Properties predicted by machine learning for materials that may not exist (not first-principles results):

RbCdInCl6 (P-3)
functional: ML-r2SCAN+rVV10
estimated electronic band gap: 4.16 eV

W<sub>12</sub>Ge<sub>46</sub>Se<sub>42</sub> glass
functional: ML-r2SCAN+rVV10
remark: a learned potential made the glass
Young's modulus: 39.8 GPa

orthorhombic Mg<sub>2</sub>TiWO<sub>6</sub> (C222<sub>1</sub>, orthorhombic)
functional: ML-r2SCAN+U
electron effective mass: 4.1 m0

tetragonal MgMnGaO<sub>4</sub> (P4<sub>1</sub>22, tetragonal)
functional: ML-r2SCAN+U and HSE06
total (electronic + ionic) dielectric constant: 10.0